Properties predicted by machine learning for materials that may not exist (not calculations):

Task: estimate the ML-DFT (r2SCAN) result for HgSc2O4 (010) in Pccn, orthorhombic.
Answer: ionisation energy 6.4 eV

Task: estimate the ML-r²SCAN+rVV10 result for HgCdSbI (001) in Pmma, orthorhombic.
Answer: ionisation energy 5.5 eV

Q: What does ML-DFT (r2SCAN) give for Ba3Ca2Ge2N6 (110) in C2/c, monoclinic?
A: The ionisation energy is 2.3 eV.

Q: What does ML-DFT (r2SCAN) give for Na7Li7V2N8 (001) in P222, orthorhombic?
A: The ionisation energy is 2.1 eV.

Task: estimate the ML-DFT (r2SCAN) result for Lu2NiMnO6 (10-14) in R-3, rhombohedral.
Answer: ionisation energy 6.0 eV

Q: What does ML-r²SCAN+rVV10 give for Rb2Mg7Sn2As8 (001) in P-4m2, tetragonal?
A: The ionisation energy is 1.8 eV.

Q: What does ML-DFT (r2SCAN) give for ZnAlAsS (01-12) in R3m, rhombohedral?
A: The ionisation energy is 5.7 eV.

Task: estimate the ML-DFT (r2SCAN) result for the (111) surface of Zn(NO3)2 in Pa-3.
Answer: ionisation energy 8.0 eV

Task: estimate the ML-DFT (r2SCAN) result for Na2SbTaO6 (401) in C2/m, monoclinic.
Answer: ionisation energy 6.0 eV

Task: estimate the ML-DFT (r2SCAN) result for the (110) surface of SrZr3Sn2O9 in P21/c.
Answer: ionisation energy 5.1 eV

Task: estimate the ML-r²SCAN+rVV10 result for LiIrSe2 (01-15) in R-3m, rhombohedral.
Answer: ionisation energy 4.7 eV

Q: What does ML-DFT (r2SCAN) give for Fe2Ta4O13 (100) in C2/c, monoclinic?
A: The ionisation energy is 7.3 eV.

Task: estimate the ML-r²SCAN+rVV10 result for Ga2TeS2 (100) in C2/m, monoclinic.
Answer: ionisation energy 5.8 eV

Q: What does ML-DFT (r2SCAN) give for LiB3O5 (12-2) in P2_1, monoclinic?
A: The ionisation energy is 7.0 eV.

Q: What does ML-DFT (r2SCAN) give for Ca5Si2As6 (100) in Pbam, orthorhombic?
A: The ionisation energy is 3.2 eV.

Task: estimate the ML-DFT (r2SCAN) result for Sc3YO6 (111) in Ia-3, cubic.
Answer: ionisation energy 6.1 eV